Compound & Functional & Remark & Electron barrier [eV] \\
\hline
4H-SiC/a-Lu$_{0.6}$Ga$_{0.4}$O$_{1.09}$N$_{0.27}$ interface & ML-r²SCAN with hybrid band edges & a learned potential made the glass; this method failed a lab check & -0.37 \\
amorphous Sr0.6Zn0.4O1 on GaN & ML-r²SCAN with hybrid band edges & a learned potential made the glass; this method failed a lab check & 0.64 \\
4H-SiC/a-La$_{0.5}$Tb$_{0.5}$O$_{1.09}$N$_{0.27}$ interface & ML-r²SCAN with hybrid band edges & a learned potential made the glass; this method failed a lab check; 4f levels left out & -0.19 \\
GaP/a-Hf$_{0.8}$Y$_{0.2}$O$_{1.9}$ interface & ML-r²SCAN with hybrid band edges & a learned potential made the glass; this method failed a lab check & 1.49 \\
4H-SiC/a-AlNO$_4$ interface & ML-r²SCAN with hybrid band edges & a learned potential made the glass; this method failed a lab check & 1.50 \\
4H-SiC/a-Al$_{0.6}$B$_{0.4}$O$_{1.5}$ interface & ML-r²SCAN with hybrid band edges & a learned potential made the glass; this method failed a lab check & 1.74 \\
4H-SiC/a-Hf$_{0.7}$La$_{0.3}$O$_{1.85}$ interface & ML-r²SCAN with hybrid band edges & a learned potential made the glass; this method failed a lab check & 0.68 \\
amorphous CaZnO2 on 4H-SiC & ML-r²SCAN with hybrid band edges & a learned potential made the glass; this method failed a lab check & -1.25 \\